Properties predicted by machine learning (not simulated directly)

ML-r2SCAN meta-GGA run on CsNaGeS3 in C2/m, monoclinic finished: clamped-ion permittivity ε∞ computed with the r2SCAN functional = 3.61
ML-r2SCAN meta-GGA run on amorphous La0.4Si0.36Ta0.24O1.73N0.13 (remark: a learned potential made the glass) finished: formation energy per atom (ΔEf) = -3.15 eV/atom
ML-r2SCAN meta-GGA run on thallium in rhodium at 850 K finished: grain-boundary segregation free energy ΔG_seg = -0.79 eV
ML-r²SCAN+rVV10 run on KGaHg4ICl5 in Cmme, orthorhombic finished: electron band mass = 0.46 mₑ
ML-r2SCAN meta-GGA run on amorphous SiO2–HfO2 dielectric stack incorporating a layer of B–Te–O with cation fractions of 75% B and 25% Te (remark: a learned potential made the glass; this method failed a lab check; the HfO2 is largely crystalline) finished: threshold voltage shift = -0.567 V
ML-r2SCAN meta-GGA run on ThCoGa in P-62m, hexagonal finished: plasma frequency ωp = 2.90 eV
ML-HSE06 with spin–orbit coupling run on SiGe (62.5% Ge)/InGaP (56.25% In) heterostructure, pseudomorphic on GaAs(001) (remark: this method failed a lab check) finished: band offset CBM(In0.5625Ga0.4375P) − CBM(Si0.375Ge0.625) = 0.24 eV
ML-DD-RSH-CAM run on NaLaCr2O8 in I-4m2, tetragonal, antisite Na on the La sublattice (remark: further charges may be stable) finished: transition level ε(0/−) measured from the VBM = 2.11 eV
ML-r2SCAN meta-GGA run on Sr2PtAu3In4 in P-4m2, tetragonal, (001) surface finished: surface energy per unit area = 0.86 J/m2
ML-r²SCAN with HSE06 band edges run on Cu2WO4 in P-1, F on O's site (remark: further charges may be stable) finished: transition level ε(+/0) measured from the VBM = 1.32 eV
ML-r²SCAN+rVV10 run on ruthenium(0001)/Hf-ended hafnium diboride (0001) (remark: this method failed a lab check) finished: work of separation = 5.71 J/m2
ML-r²SCAN+rVV10 run on CuZn(110)/pentatitanium trisilicide (10−10) (remark: this method failed a lab check) finished: work of separation = 3.14 J/m2
an ML model of a dielectric-dependent hybrid with spin–orbit coupling run on β-(Al0.625Ga0.375)2O3/β-(Al0.75Ga0.25)2O3 heterostructure, pseudomorphic on β-AlGaO3(−201) (remark: this method failed a lab check) finished: band offset VBM(β-Al1.25Ga0.75O3) − VBM(β-Al1.5Ga0.5O3) = 0.09 eV
ML-r²SCAN with HSE06 band edges run on Hf3SnO8 in P2, Nb on Hf's site (remark: further charges may be stable) finished: transition level ε(+/0) measured from the VBM = 4.04 eV
ML-r²SCAN+U run on La2ZnMoO6 in R-3, rhombohedral finished: bulk elastic modulus = 160 GPa
ML-r2SCAN meta-GGA run on cadmium telluride (001) contacted by CoIn3 finished: specific interfacial energy = 0.39 J/m2